All values below are estimates from a machine-learned model of what the named method would give, not calculations or measurements. Some random noise has been added.

Density functional theory with ML-HSE06 hybrid DFT puts the pair binding strength (energy by which the neutral pair lies below its separate neutral constituents) for the nearest-neighbour pair of one Sc atom adsorbed on the sheet and Sb at a site normally held by S in ML MoS2 at 1.51 eV.
Based on ML-HSE06 hybrid DFT, the binding energy (positive if they attract) (between neutral defects) for a sulfur–oxygen defect pair (S(N)–O(i)) in alpha-GaN is estimated at 2.4 eV.
ML-HSE06 hybrid DFT binding energy (drop in energy from two distant neutral defects to one neutral pair) for a pair of adjacent defects in ML WS2 comprising Na at a site normally held by W and the As_W substitutional defect: about 1.3 eV.
ML-HSE06 hybrid DFT E$_b$ (energy cost of separating the pair) for neutral defects for a tungsten interstitial defect next to a copper interstitial defect in h-BN (P6$_3$/mmc, no. 194): 1.4 eV.
In this work, the pair dissociation energy (energy needed to split the neutral pair into isolated neutral defects) for one Te atom in place of a host Se atom next to one Mn atom adsorbed on the sheet in ML WSe2 at the ML-HSE06 hybrid DFT level is 1.77 eV.
The table lists the ML-HSE06 hybrid DFT pair binding energy (positive = bound) for neutral defects for Ga on Zr's site next to interstitial W in ZrSiO4 (I41/amd) as 6.4 eV.
For the binding energy for neutral defects (energy cost of separating the pair) of Ca on Ti's site next to interstitial Al in anatase TiO2 (I41/amd), ML-HSE06 hybrid DFT yields 4.2 eV.
Here the binding energy (neutral pair from neutral constituents, isolated defects minus complex) for a nearest-neighbor Pdᵢ–As_Ti pair in antiferrodistortive SrTiO₃ is given by ML-HSE06 hybrid DFT as 1.2 eV.
